Machine-learning estimates, not calculations

## NaBr(100) (Fm-3m) covered by TiGa3(001) (I4/mmm)
estimated r²SCAN+rVV10 results
remark: this method failed a lab check: work of separation
work of separation W_sep: 0.4 J/m²

## Ba3SnO(110) (Pm-3m) covered by VIr3(110) (Pm-3m)
estimated r²SCAN+rVV10 results
work of separation W_sep: 2.1 J/m²

## RuGa2(001) (Fddd) covered by ZrN(100) (Fm-3m)
estimated r²SCAN+rVV10 results
remark: this method failed a lab check: work of separation
work of separation W_sep: 2.2 J/m²

## BaTiF6(10-10) (R-3m) covered by HfO2(010) (Pbca)
estimated r²SCAN+rVV10 results
work of separation W_sep: 1.5 J/m²

## Cu2SiSe3(010) (Cc) covered by Fe3Al2Si4(021) (Cmcm)
estimated r²SCAN+rVV10 results
remark: this method failed a lab check: work of separation
work of separation W_sep: 1.6 J/m²

## Fm-3m CdF2(111) on I41/amd BaCu2O2(100)
estimated r²SCAN+rVV10 results
work of separation W_sep: 0.8 J/m²

## I41md NbP(001) on Fd-3m PrMg2(111)
estimated r²SCAN+rVV10 results
work of separation W_sep: 3 J/m²

## Ta2C(10-10) (P-3m1) covered by Ho(0001) (P63/mmc)
estimated r²SCAN+rVV10 results
work of separation W_sep: 4.5 J/m²

## NiAl(110) (Pm-3m) covered by RuAl(100) (Pm-3m)
estimated r²SCAN+rVV10 results
work of separation W_sep: 4.5 J/m²

## P-6m2 NbN(10-10) on P21/c XeF3(10-1)
estimated r²SCAN+rVV10 results
remark: this method failed a lab check: work of separation
work of separation W_sep: 1.6 J/m²

## TaNi2(001) (I4/mmm) covered by PtCoO2(01-12) (R-3m)
estimated r²SCAN+rVV10 results
work of separation W_sep: 3 J/m²

## TaO2(101) (P42/mnm) covered by MoC(11-20) (P-6m2)
estimated r²SCAN+rVV10 results
work of separation W_sep: 4.1 J/m²

## CaSnO3(010) (Pnma) covered by Ti3InN(110) (Pm-3m)
estimated r²SCAN+rVV10 results
remark: this method failed a lab check: work of separation
work of separation W_sep: 4.5 J/m²

## P213 CoSi(110) on Cmcm TaB(010)
estimated r²SCAN+rVV10 results
work of separation W_sep: 4.6 J/m²

## Gd3BiO3(100) (C2/m) covered by CoGe2(111) (Cmce)
estimated r²SCAN+rVV10 results
remark: this method failed a lab check: work of separation
work of separation W_sep: 1.2 J/m²

## Pm-3m AuZn(100) on P4/mmm NbRu(110)
estimated r²SCAN+rVV10 results
work of separation W_sep: 3.5 J/m²

## Hf2Ge(112) (I4/mcm) covered by AcH2(111) (Fm-3m)
estimated r²SCAN+rVV10 results
work of separation W_sep: 1.9 J/m²

## Nb(100) (Im-3m) covered by HoTl(110) (Pm-3m)
estimated r²SCAN+rVV10 results
work of separation W_sep: 2.9 J/m²

## Cu(001) on Ta-ended TaN(0001) (ε-TaN structure)
estimated r²SCAN+rVV10 results
remark: this method has passed no lab check, and failed one on pairs that react
work of separation W_sep: 4.7 J/m²

## CaZn2As2(10-11) (P-3m1) covered by Au(100) (Fm-3m)
estimated r²SCAN+rVV10 results
remark: this method failed a lab check: work of separation
work of separation W_sep: 1.3 J/m²

## Ni(111)/OsB2(110) stack
estimated r²SCAN+rVV10 results
remark: this method has passed no lab check, and failed one on pairs that react
work of separation W_sep: 4.1 J/m²

## Ba2CaWO6(112) (I4/m) covered by TiB2(10-11) (P6/mmm)
estimated r²SCAN+rVV10 results
remark: this method failed a lab check: work of separation
work of separation W_sep: 1.9 J/m²

## Sm2O2S(0001) (P-3m1) covered by Tm(0001) (P63/mmc)
estimated r²SCAN+rVV10 results
remark: this method failed a lab check: work of separation
work of separation W_sep: 2.7 J/m²

## KBrO3(11-20) (R3m) covered by Ti(10-10) (P63/mmc)
estimated r²SCAN+rVV10 results
remark: this method failed a lab check: work of separation
work of separation W_sep: 8.3 J/m²